Estimates, from a fitted model

# ML-estimated Debye characteristic temperature [K]; ML-estimated formation energy [eV atom⁻¹]; ML-estimated total thermal conductivity [W m⁻¹ K⁻¹]; ML-estimated melting point [K]; ML-estimated bulk modulus [GPa]
HfGaSb is 280, -0.57, 15, 1495, 100
Ta<sub>3</sub>Si is 280, -0.35, 13, 2625, 210
Eu0.12Sr1.88TeO is 220, -2.53, 2.0, 1898, 50
Pr<sub>0.98</sub>Sb<sub>0.81</sub>Te<sub>0.71</sub>S<sub>0.5</sub> is 240, -1.49, 5.9, 1702, 65
Al<sub>16</sub>Rh<sub>7</sub>S<sub>6</sub> [Fm-3m] is 380, -0.85, 8, 1511, 118
Zr<sub>5</sub>Ge<sub>2.68</sub>Ru<sub>0.32</sub> is 340, -0.87, 10, 2311, 124
Na<sub>3</sub>NdMo<sub>2</sub>O<sub>6</sub> is 440, -2.31, 3.6, 1579, 105
Nb3PdSe6 is 220, -0.91, 2.3, 1470, 76
TaInCo is 300, -0.14, 7.2, 1530, 171
Rh0.1Ir0.9 is 410, 0.00, 130, 2522, 339
K<sub>2</sub>Ni [Pbca] is 150, 0.16, 15, 559, 10.5
BaSi<sub>4</sub> is 380, -0.29, 12, 1318, 57
W<sub>2</sub>C<sub>7</sub>O<sub>7</sub> is 250, -0.82, 6.3, 895, 24.7
K<sub>3</sub>Gd<sub>2</sub>Ge<sub>4</sub>O<sub>13</sub> is 370, -2.49, 2.2, 1514, 70
Ge<sub>4</sub>CoRh<sub>5</sub> is 320, -0.51, 7.8, 1418, 192
LuInPt is 200, -0.99, 16, 1946, 118
In5As2 is 190, -0.10, 10, 620, 43.9
LiV<sub>3</sub>H<sub>2</sub>O<sub>9</sub> is 400, -2.11, 2.0, 718, 37.1
Sn<sub>0.9</sub>In<sub>0.1</sub>Se is 190, -0.44, 0.66, 933, 36.6
Rb<sub>2</sub>Pt<sub>3</sub>Se<sub>4</sub> is 120, -0.72, 1.4, 1124, 21.4
As<sub>3</sub>CsFe<sub>2</sub> is 230, -0.36, 2.7, 1209, 35.0
Y<sub>0.1</sub>Gd<sub>1.9</sub>Mn<sub>3</sub>Cu<sub>9</sub>P<sub>7</sub> is 340, -0.57, 3.1, 1394, 111
Ti<sub>5</sub>Pd<sub>3</sub> is 330, -0.45, 22, 1588, 153
NdSi₃Rh is 380, -0.82, 20, 1712, 120
LuScSbIr is 230, -0.98, 11, 1903, 113
CuIr2Te3.93S0.07 is 160, -0.28, 3.6, 1232, 83
Tl(NiTe)2 is 160, -0.22, 12, 1018, 42.7
Mg<sub>2</sub>S<sub>5</sub>Y<sub>2</sub> [P-3m1] is 340, -2.09, 2.7, 1709, 62
Ir<sub>2</sub>O<sub>5</sub> is 430, -0.72, 50, 1521, 243
Rb2RuBr5 is 120, -1.25, 0.66, 741, 13.2
Al<sub>6</sub>Ga<sub>3</sub>AsP<sub>8</sub> is 460, -0.67, 17, 1869, 86
Te<sub>7</sub>Ru<sub>6</sub>Se<sub>5</sub>S is 340, -0.46, 4.7, 1511, 124